# Learned estimates of DFT results (not calculations)

ML-HSE06 with spin-orbit coupling where it matters, over all directions gives GdYO2Se (space group P3m1) (carriers: electrons) a CBM effective mass of 0.8 m_0. ML-r2SCAN+rVV10 predicts that Pd3K2Se4 (space group Fmmm) (300 K) has a kL (no isotope scattering) of 1.3 W m-1 K-1. ML-r2SCAN predicts that AlScMg11La11Ba2 (space group P-6m2) has a bulk modulus K of 30 GPa. ML-r2SCAN+rVV10 gives glassy ZnInSnOx (Zn:In:Sn = 42:38:20) (remark: a learned potential made the glass) a Young's modulus of 108 GPa. ML-r2SCAN with HSE06's shift predicts that glassy Sb0.45Se0.35Si0.2 (remark: a learned potential made the glass; this method failed a lab check) has an estimated Tauc optical gap of 0.7 eV. ML-r2SCANh predicts that Ga2TlNaTe4 (space group P4/mcc) has an estimated band gap of 1.4 eV. an ML model of a dielectric-dependent hybrid + spin-orbit coupling predicts that the β-(AlxGa1−x)2O3 (x = 0.375)/β-AlxIn1−xGaO3 (x = 0.5) interface on β-Al0.25In0.25Ga1.5O3(001) (remark: this method failed a lab check) has a conduction band offset Ec(second layer) − Ec(first layer) of -0.6 eV. ML-r2SCAN predicts that TiVB8Pt2 (space group R-3m) has a bulk modulus K of 258 GPa. ML-HSE06 predicts that Nb6TePdSe2Br14F2 (space group C2/m) has an estimated band gap of 1.3 eV. ML-r2SCAN gives Nb4N5 deposited on InAlP2(001) an interface energy per unit area of 1.4 J/m2. ML-r2SCAN predicts that a dilute Ta impurity in Al (space group Fm-3m) has a solution enthalpy referenced to the pure solute element of -0.7 eV. ML-r2SCAN predicts that V6AlTiHfSb2 (space group P1) has a shear modulus G of 60 GPa. ML-r2SCAN+rVV10 predicts that amorphous Ga32Sb19Ge13Te36 (remark: a learned potential made the glass) has an energy of formation ΔEf of -0.1 eV/atom. ML-r2SCAN gives a neutral Sr vacancy in Mg2Sr2P3 (space group C2/m) (under strontium-rich conditions) a formation energy of 4.0 eV. ML-r2SCAN+rVV10 gives Au(111) deposited on VC(001) (remark: this method failed a lab check) an interfacial cleavage energy of 1.7 J/m2. ML-r2SCAN, quasi-harmonic to first order predicts that WAl6O12 (space group R-3) has an αV/3 at 300 K (r2SCAN) of 6 ppm/°C.